Approximate values from a learned model for possibly hypothetical materials (not simulated directly).

- In31GaO48 in R3: ML-r2SCANh formation energy per atom -1.8 eV per atom